Machine-learning estimates, not calculations

[surrogate hybrid DFT (HSE06)] monoclinic HfO2 in P21/c, interstitial Be next to interstitial Mn: binding energy (positive if they attract) (Be_i(+2) + Mn_i(0) → Be_i–Mn_i(+2)) = 0.34 eV